Machine-learning estimates, not calculations

| crystal | symmetry | system | functional | result |
|---|---|---|---|---|
| GaSb-I | - | complex of Al at a Ga site and a N atom occupying a Sb site | ML-estimated HSE06 | binding energy (positive if they attract) (Fermi level at the conduction band's bottom) 0.31 eV |
| θ-Al2O3 | C2/m | Sc atom occupying an Al site beside a Ni_Al substitution | ML-estimated HSE06 | charge-conserving binding energy for Ni_Al(-1) + Sc_Al(0) → Ni_Al–Sc_Al(-1) 0.04 eV |
| Hf0.5Zr0.5O2 in hafnia's polar orthorhombic form, with Hf and Zr in alternate (001) planes | - | Na occupying one Zr site and Li substituting for Zr side by side | ML-HSE06 | complex binding energy for total charge -2 1.3 eV |
| rutile SnO2 | P42/mnm | nearest-neighbour configuration of Li at an interstitial site and the Lu-on-Sn substitution | estimated HSE06 | binding energy (attraction positive) for Lu_Sn(-1) + Li_i(+1) → Lu_Sn–Li_i(0) 0.59 eV |
| bulk 2H-WS2 | - | Si on W's site next to Sn on W's site | ML-HSE06 | binding energy (positive if they attract) (Si_W(-1) + Sn_W(-2) → Si_W–Sn_W(-3)) -0.59 eV |
| α-quartz SiO2 | - | interstitial K next to interstitial O | surrogate HSE06 | binding energy (attraction positive) for K_i(+1) + O_i(-1) → K_i–O_i(0) 1.7 eV |
| monoclinic HfO2 | P21/c | 1NN complex of the La_Hf substitutional defect with one O atom in an interstitial position | ML-HSE06 | binding energy of the 0 complex 0.92 eV |
| monoclinic ZrO2 | - | single In atom replacing Zr directly beside Al on the Zr sublattice | ML-predicted HSE06 | binding energy of the pair in charge state -2 0.02 eV |
| wurtzite AlN | P63mc | Ge on Al's site next to Ta on Al's site | ML-predicted HSE06 | binding energy for Ge_Al(-1) + Ta_Al(-1) → Ge_Al–Ta_Al(-2) 1.17 eV |
| wurtzite GaN | - | Hf in place of one Ga atom beside F substituting for N | estimated HSE06 | binding energy associated with F_N(0) + Hf_Ga(+1) → F_N–Hf_Ga(+1) 0.52 eV |
| 2H-MoS2 | P63/mmc | Cu_i interstitial beside O substituting for S | estimated HSE06 | binding energy (positive if they attract) (O_S(0) + Cu_i(0) → O_S–Cu_i(0)) 0.23 eV |
| diamond | - | Ti_C-V_C pair | ML-estimated HSE06 | binding energy (Fermi level at the conduction band's bottom) 8.79 eV |
| bixbyite Sc2O3 | - | nearest-neighbor pair of interstitial carbon and a vacancy on the scandium site | ML-HSE06 | pair binding energy (v_Sc(-3) + C_i(+1) → v_Sc–C_i(-2)) 2.83 eV |
| rutile GeO2 | - | V_Ge defect next to Li occupying one Ge site | surrogate HSE06 | energy gain upon Li_Ge(-3) + v_Ge(-1) → Li_Ge–v_Ge(-4) 0.16 eV |
| zinc-blende InP | F-43m | Re replacing an In atom next to a H atom at an interstitial site | ML-predicted HSE06 | binding energy for Re_In(0) + H_i(-1) → Re_In–H_i(-1) 0.69 eV |
| zircon (ZrSiO4) | - | V_Zr defect paired with one Sn atom in place of a host Zr atom at nearest-neighbour distance | ML-predicted HSE06 | complex binding energy, Sn_Zr(-2) + v_Zr(-4) → Sn_Zr–v_Zr(-6) -1.75 eV |
| diamond cubic Si | Fd-3m | complex of a single Bi atom replacing Si and the Na_i defect at nearest-neighbour separation | ML-predicted HSE06 | binding energy of the pair in charge state +2 -0.34 eV |
| bulk 2H-WSe2 | - | Cu interstitial as a nearest neighbour of N on the Se sublattice | ML-predicted HSE06 | binding energy (positive if they attract) (N_Se(-1) + Cu_i(+1) → N_Se–Cu_i(0)) 0.89 eV |
| zinc-blende GaAs | - | nearest-neighbour configuration of one Fe atom in an interstitial position and Li at an interstitial site | ML-estimated HSE06 | binding energy (positive if they attract) (Fe_i(+1) + Li_i(+1) → Fe_i–Li_i(+2)) -0.21 eV |
| β-Ga2O3 | C2/m | Si on the Ga site paired with a C atom at an interstitial site | ML-estimated HSE06 | binding energy (positive if they attract) (Fermi level at mid-gap) -0.57 eV |
| ZnTe | F-43m | one Fe atom in an interstitial position in the first coordination shell of substitutional N on the Te site | surrogate HSE06 | binding energy (positive if they attract) (N_Te(-1) + Fe_i(+1) → N_Te–Fe_i(0)) 0.66 eV |
| crystalline InGaZnO4, with Ga and Zn ordered in rows | - | S_O-Sb_In pair | estimated HSE06 | fixed-charge binding energy (q = +6) -2.11 eV |
| wurtzite ZnO | - | nearest-neighbor pair of Si substituting for Zn and substitutional Lu on the Zn sublattice | ML-HSE06 | energy gain upon Lu_Zn(+1) + Si_Zn(+2) → Lu_Zn–Si_Zn(+3) -0.89 eV |
| β-Si3N4 | - | nearest-neighbor pair of a C atom at an interstitial site and a B atom occupying a Si site | estimated HSE06 | binding energy (positive if they attract) (between neutral defects) 3.76 eV |